Rough figures, taken from calculations and perturbed at random.

Going by approximate r2SCAN, the Em along [0 0 1] for interstitial ruthenium (Ruᵢ) diffusion in Al₂O₃ (R3̄c, corundum, +2 charge state) (remark: At the highest saddle the closed shell isn't the lowest electronic state) should be about 4.70 eV.
Checked the approximate PBE0 (4+/3+) level relative to the valence band maximum for a magnesium–nitrogen defect pair (Mg_Sc–N_O) in bixbyite O₃Sc₂ (remark: Mg_Sc–N_O(+4) can rearrange into a lower defect; the host may rearrange around Mg_Sc–N_O(+4)) and got about 0.61 eV.
At the approximate r²SCAN+rVV10 with HSE06 band edges level, the valence band offset of the film with respect to the substrate for orthorhombic In₄Te₃(010) deposited on orthorhombic YF₃(010) is 6.14 eV.
Next is an arsenene/InSe heterobilayer (remark: this method failed a lab check: barrier for holes), where approximate r²SCAN+rVV10 with HSE06 band edges puts the valence band offset of the bottom layer with respect to the top layer at -0.41 eV.
The approximate HSE06 data give the three-dimensional migration energy for interstitial gold (Auᵢ) diffusion in TeZn (F4̄3m, zinc-blende, -1 charge state) as about 0.19 eV.
System: the a-Ti₀.₅₀Si₀.₅₀/Si contact with Si-site B in the film (wide sample #4, site #1, neighbors 2 × Ti, 4 × Si); functional: approximate HSE06 with spin–orbit coupling; ΦBn shift: 0.0 eV.
In the case of an amorphous Ti₀.₅₀Si₀.₅₀ contact on Si (sample 11) with Sn in place of the Si atom at site 1 in the film (adjacent to 6 Ti and 2 Si), the ΦBn shift from approximate HSE06 with spin–orbit coupling is about 0.15 eV.
The predicted Em (3D, upper bound) for diffusion of zinc-site tin via zinc vacancies in OZn (P6₃mc, wurtzite, neutral), using approximate r2SCAN, is 1.6 eV.
When a magnesium–oxygen defect pair (Mg_Si–Oᵢ) in 4H-CSi (P6₃mc) is treated with approximate HSE06, the pairing energy (isolated defects minus complex) for neutral pair from neutral constituents is 2.0 eV.
Checked the approximate r²SCAN with HSE06 band edges p-SBH for ZnO(0001) with a ZrB₁₂ overlayer (remark: this method failed its lab check) and got about 3.58 eV.
The approximate HSE06 with spin–orbit coupling value of the segregation energy E_seg from the bulk for substitutional As on Si site 1 of plane 4, with 4 Si nearest neighbors, in sample 1 of an amorphous Pt₀.₅₀Si₀.₅₀ contact to Si is -0.87 eV.
Result for Mg on Si's site next to O on N's site in beta-Si3N4 (P63/m) (remark: the host may rearrange around O_N(0)), approximate HSE06 level, pairing energy (isolated defects minus complex) for neutral pair from neutral constituents: 5.32 eV.
This section concerns an oxygen–zirconium divacancy (V_O–V_Zr) in ordered Hf₀.₅Zr₀.₅O₂ (Pc, ordered alloy) (remark: the host may rearrange around v_O–v_Zr(0)), whose metastable (0/1-) level relative to the valence band maximum in approximate r2SCAN is about 0.50 eV.
The metastable (0/1-) level's depth below the conduction band minimum that approximate HSE06 assigns to a nitrogen–oxygen defect pair (N_C–Oᵢ) in 4H-CSi is about 2.1 eV.
With exchange and correlation described by approximate r²SCAN+rVV10 with HSE06 band edges, the valence band offset of the bottom layer with respect to the top layer for LaOCl on ZrS2 (remark: this method failed a lab check: barrier for holes) is about 1.16 eV.
